# ML estimates (not first-principles results)

When P42/mnm MnO2(110) on P-4m2 CdZnTe2(100) [zincblende (110)] is calculated with ML-r2SCAN+rVV10 (remark: this method failed a lab check), the interfacial work of separation is 0.95 J/m2.
When Hf₃AlN(001) [Cmcm]/bismuth niobate (010) [Pnna] is calculated with ML-r2SCAN+rVV10 (remark: this method failed a lab check), the interfacial work of separation is 2.69 J/m2.
We ran ML-r2SCAN+rVV10 on iron rhodium (110) [Pm3̄m]/copper gallium telluride (110) [I4̄2d] (remark: this method failed a lab check) and found that its interfacial work of separation is 1.90 J/m2.
When boron phosphide (100) [F4̄3m]/Sr₄As₂O(001) [I4/mmm] is calculated with ML-r2SCAN+rVV10 (remark: this method failed a lab check), the interfacial work of separation is 1.44 J/m2.
When yttrium oxide (110) [Ia3̄]/platinum diphosphide (110) [Pa3̄], coincidence cell 2 is calculated with ML-r2SCAN+rVV10 (remark: this method failed a lab check), the interfacial work of separation is 1.37 J/m2.
We ran ML-r2SCAN+rVV10 on cobalt disilicide (110) [Fm3̄m]/Ca₄Bi₂O(001) [I4/mmm] (remark: this method failed a lab check) and found that its interfacial work of separation is 1.13 J/m2.
We ran ML-r2SCAN+rVV10 on Pm-3m FeNi3(110) on I-42d CdSnAs2(110) (remark: this method failed a lab check) and found that its interfacial work of separation is 2.69 J/m2.
We ran ML-r2SCAN+rVV10 on cesium peroxide (011) [Immm]/barium stannate (110) [Pm3̄m] (remark: this method failed a lab check) and found that its interfacial work of separation is 0.52 J/m2.